Surrogate-model predictions for materials that may not exist (not first-principles results).

We ran ML-r²SCAN on TaTmN4 (P6/mmm) and found that its formation energy per atom is -1.0 eV/atom.
When In2Pt2La (C2/m) is calculated with ML-r²SCAN, the formation energy per atom is -0.9 eV/atom.
We ran ML-r²SCAN on MoIn2O5 (Pnnm) and found that its formation energy per atom is -1.8 eV/atom.
We ran ML-r²SCAN on SrNa20Te3O8 (Pnma) and found that its formation energy per atom is -1.4 eV/atom.